Surrogate-model predictions

ML-predicted r2SCAN run on cubic BN, Be interstitial in the +2 charge state finished: energy barrier for diffusion (excluding formation) = 1.19 eV
ML-estimated HSE06 run on bixbyite Sc2O3, Ag(Sc) diffusing via V(Sc) with charge -5 finished: kinetic barrier to long-range diffusion = 2.27 eV
ML-predicted HSE06 run on YF3, -1 state of diffusing N interstitials, orthorhombic finished: diffusion barrier = 0.94 eV
ML-estimated HSE06 run on LaAlO3, Au in interstitial configuration carrying total charge +2, rhombohedral finished: long-range migration barrier = 2.02 eV
estimated r2SCAN run on Al2O3 [R-3c], As migration by the interstitial mechanism, corundum, charge 0 finished: energy barrier for diffusion (excluding formation) = 1.62 eV
estimated r2SCAN run on SiC [F-43m], vacancy-mediated Lu diffusion, 3C, on C's site, paired with a vacancy of C, charge +3 finished: migration enthalpy = 6.03 eV
surrogate r2SCAN run on ZnS [F-43m], interstitial Ru in charge state 0, zinc-blende finished: migration barrier = 1 eV
surrogate r2SCAN run on Ag [Fm-3m], Ca hopping via vacancies, fcc, on Ag's site, paired with a vacancy of Ag finished: migration enthalpy = 0.97 eV